Estimates for ideal, clean interfaces

surrogate r2SCAN+rVV10 predicts that Pm-3m BaMoO3(110) deposited on Pm-3m MgPd(110) has an ideal work of separation of 1.4 J/m2.
surrogate r2SCAN+rVV10 gives Pnnm CaBr2(010) on P42/mnm TiO2(110) an ideal work of separation of 0.8 J/m2.
surrogate r2SCAN+rVV10 predicts that I4/mcm Mo2B(101) deposited on Cmm2 V2MoO8(010) (remark: this method failed a lab check: work of separation) has an ideal work of separation of 3.3 J/m2.
surrogate r2SCAN+rVV10 predicts that I4/mmm HfH2(101) deposited on Fm-3m Au(110) has an ideal work of separation of 2.5 J/m2.
surrogate r2SCAN+rVV10 predicts that Fm-3m HoS(100) deposited on I41/amd Mo2N(001) has an ideal work of separation of 2 J/m2.
surrogate r2SCAN+rVV10 predicts that R-3m RbLaSe2(10-14) deposited on I-42d CuInTe2(110) has an ideal work of separation of 0.4 J/m2.
surrogate r2SCAN+rVV10 predicts that P63/mmc Ta2GaC(0001) on P6222 TaGe2(10-11) has an ideal work of separation of 4.3 J/m2.
surrogate r2SCAN+rVV10 predicts that Im-3m Fe(100) deposited on F-43m TbNiSb(100) (remark: this method failed a lab check: work of separation) has an ideal work of separation of 2.8 J/m2.
surrogate r2SCAN+rVV10 predicts that Pm-3m Sc3InN(110) deposited on P4/mbm Nb3B2(100) has an ideal work of separation of 3.4 J/m2.
surrogate r2SCAN+rVV10 gives P63/mmc Nb2AlC(0001) deposited on Pnma GdAlO3(110) (remark: this method failed a lab check: work of separation) an ideal work of separation of 2.1 J/m2.
surrogate r2SCAN+rVV10 gives I4/mcm Fe2B(001) on Cmmm Nb5B6(010) an ideal work of separation of 4.6 J/m2.
surrogate r2SCAN+rVV10 predicts that C2/c Ta6S(10-1) deposited on P63/mmc Ti2AlC(0001) has an ideal work of separation of 4 J/m2.
surrogate r2SCAN+rVV10 predicts that Fm-3m Cu(111) deposited on Fm-3m Rh2P(111) has an ideal work of separation of 2.7 J/m2.
surrogate r2SCAN+rVV10 predicts that Pm-3m CuAu3(111) deposited on Fm-3m RbBr(110) (remark: this method failed a lab check: work of separation) has an ideal work of separation of 0.5 J/m2.
surrogate r2SCAN+rVV10 gives Fm-3m TiN(100) deposited on Pnma Ca2Si(100) (remark: this method failed a lab check: work of separation) an ideal work of separation of 0.7 J/m2.
surrogate r2SCAN+rVV10 predicts that Tl(0001) on LiTaO3(11−20) (lithium niobate structure) (remark: this method failed a lab check: a work of adhesion's change between two substrates) has an ideal work of separation of 0.5 J/m2.
surrogate r2SCAN+rVV10 predicts that Pm-3m YMg(100) deposited on Pm-3m SrTiO3(100) (remark: this method failed a lab check: work of separation) has an ideal work of separation of 3.8 J/m2.
surrogate r2SCAN+rVV10 predicts that I-42d CuBSe2(101) deposited on Pm-3m SrTiO3(100) has an ideal work of separation of 0.7 J/m2.
surrogate r2SCAN+rVV10 predicts that Pnma Ni2Si(100) deposited on Pm-3m TaIr3(110) has an ideal work of separation of 4.6 J/m2.
surrogate r2SCAN+rVV10 gives P63/mmc Dy(0001) on I41/amd YSi2(103) an ideal work of separation of 2.4 J/m2.
surrogate r2SCAN+rVV10 predicts that F-43m GaAs(100) on I4/mmm K2HgO2(001) has an ideal work of separation of 0.6 J/m2.
surrogate r2SCAN+rVV10 predicts that P21/c Pd7Se2(10-1) deposited on R-3m CaCN2(01-12) (remark: this method failed a lab check: work of separation) has an ideal work of separation of 0.9 J/m2.
surrogate r2SCAN+rVV10 gives P6/mmm LaCu2(10-11) on R3m BaTiO3(11-20) (remark: this method failed a lab check: work of separation) an ideal work of separation of 1.5 J/m2.
surrogate r2SCAN+rVV10 gives Pm-3m ThTe(100) on Pm-3m NbIr3(111) an ideal work of separation of 4.5 J/m2.
surrogate r2SCAN+rVV10 gives P63/mmc PdTe(10-10) on P63/mmc GaSe(0001) (remark: this method failed a lab check: work of separation) an ideal work of separation of 0.3 J/m2.
surrogate r2SCAN+rVV10 predicts that Pnma Pt2Ge3(100) on P63mc GaN(10-10) (remark: this method failed a lab check: work of separation) has an ideal work of separation of 1.9 J/m2.
surrogate r2SCAN+rVV10 predicts that I4/mmm TiAl3(112) on I41/amd Sn(100) has an ideal work of separation of 1.7 J/m2.
surrogate r2SCAN+rVV10 predicts that P-31m BaSb2O6(11-20) deposited on Immm K2PtS2(011) has an ideal work of separation of 0.7 J/m2.
surrogate r2SCAN+rVV10 predicts that Cmcm HfTe5(010) deposited on P63/mmc V2GaC(0001) has an ideal work of separation of 2.2 J/m2.
surrogate r2SCAN+rVV10 predicts that I4/mcm CuAl2(101) deposited on Fm-3m VH2(111) has an ideal work of separation of 1.9 J/m2.
surrogate r2SCAN+rVV10 predicts that P63/mcm Ti5Si3(10-11) deposited on Pnnm InS(010) (remark: this method failed a lab check: work of separation) has an ideal work of separation of 3 J/m2.
surrogate r2SCAN+rVV10 gives Pnma Co2Si(001) deposited on P63/mmc K3Bi(10-11) (remark: this method failed a lab check: work of separation) an ideal work of separation of 1.3 J/m2.